WNb2Ba4O12(120) slab (Pca2_1, #29), from the bulk band edges by ML-HSE → ionization potential 6.4 eV
NiMg2O3(131) slab (C2/m, #12), from the bulk band edges by ML-r2SCAN+U → ionization potential 5.1 eV
Y3SbSe6(001) slab (P-4m2, #115), from the bulk band edges by ML-HSE → ionization potential 5.5 eV
YO2(100) slab (Pa-3, #205), from the bulk band edges by ML-HSE → ionization potential 6.4 eV
Hg2ZrO4 (Fddd), (100) surface, from the bulk band edges by ML-HSE → ionization potential 7.2 eV
Ge2MgCaS4(110) slab (I-4, #82), from the bulk band edges by ML-r²SCAN → ionization potential 5.0 eV
Ga3TlSe5(010) slab (C2/m, #12), from the bulk band edges by ML-HSE → ionization potential 6.1 eV
PdBa2F6(100) slab (Cmce, #64), from the bulk band edges by ML-r²SCAN → ionization potential 6.9 eV